Estimated by a model fitted to DFT

ML-predicted HSE gives the aluminum–molybdenum complex (Al_Ge–Mo_Ge) in alpha-quartz GeO2 [#152] a binding energy (positive if they attract) (Al_Ge(-1) + Mo_Ge(+1) → Al_Ge–Mo_Ge(0)) of 0.96 eV. ML-HSE predicts that the indium–tungsten complex (In_Zr–W_Zr) in monoclinic ZrO2 has a binding energy (positive if they attract) (between neutral defects) of 3.26 eV. ML-HSE predicts that the magnesium–strontium complex (Mg_B–Sr_B) in c-BN has a binding energy (positive if they attract) (between neutral defects) of 2.04 eV. estimated HSE gives the cadmium–copper complex (Cd_Ga–Cu_Ga) in zinc blende GaAs [#216] a binding energy (positive if they attract) (Fermi level at mid-gap) of -0.35 eV. surrogate HSE predicts that substitutional tin on the silicon site adjacent to substitutional vanadium on the silicon site in 4H-SiC [#186] has a binding energy (positive if they attract) (Sn_Si(0) + vanadium_Si(-1) → Sn_Si–vanadium_Si(-1)) of 0.02 eV. surrogate HSE predicts that the gallium–nitrogen complex (Ga_Ge–N_Si) in zinc blende SiGe [#216] (alloy in an ordered configuration) has a binding energy (positive if they attract) (Fermi level at mid-gap) of 0.79 eV. surrogate HSE predicts that the chlorine–antimony complex (Cl_As–Sb_B) in cubic BAs has a binding energy (positive if they attract) (Cl_As(+1) + Sb_B(+1) → Cl_As–Sb_B(+2)) of 0.98 eV. estimated HSE predicts that the strontium–fluorine complex (Sr_Sn–F_i) in rutile SnO2 [#136] has a binding energy (positive if they attract) (Sr_Sn(0) + F_i(0) → Sr_Sn–F_i(0)) of 1.3 eV. ML-estimated HSE gives the indium–tin complex (In_Al–Sn_Al) in α-Al2O3 [#167] a binding energy (positive if they attract) (In_Al(-2) + Sn_Al(-1) → In_Al–Sn_Al(-3)) of 0.1 eV. estimated HSE predicts that the calcium–silicon complex (Ca_Sr–Si_Ti) in tetragonal SrTiO3 has a binding energy (positive if they attract) (Ca_Sr(0) + Si_Ti(0) → Ca_Sr–Si_Ti(0)) of -0.15 eV. surrogate HSE predicts that the lanthanum–hydrogen complex (La_Ga–H_i) in hexagonal GaN has a binding energy (positive if they attract) (between neutral defects) of 0.66 eV. ML-HSE predicts that the tin–titanium complex (Sn_Mo–Ti_Mo) in 2H-MoS2 [#194] has a binding energy (positive if they attract) (Sn_Mo(-1) + Ti_Mo(-1) → Sn_Mo–Ti_Mo(-2)) of -0.04 eV. ML-HSE predicts that substitutional manganese on the magnesium site adjacent to interstitial vanadium in MgO [#225] has a binding energy (positive if they attract) (Mn_Mg(0) + vanadium_i(+1) → Mn_Mg–vanadium_i(+1)) of 0.95 eV. ML-predicted HSE predicts that Sb on Hf's site next to interstitial Be in HfZrO4 [Pc] (an ordered alloy) has a binding energy (positive if they attract) (between neutral defects) of 1 eV. surrogate HSE gives the cadmium–tin complex (Cd_Ga–Sn_Ga) in InGaZnO4 [#10] (alloy in an ordered configuration) a binding energy (positive if they attract) (Fermi level at mid-gap) of 0.43 eV. ML-predicted HSE predicts that the rhenium–chromium complex (Re_Hf–Cr_i) in monoclinic HfO2 has a binding energy (positive if they attract) (Re_Hf(+1) + Cr_i(+2) → Re_Hf–Cr_i(+3)) of 0.05 eV.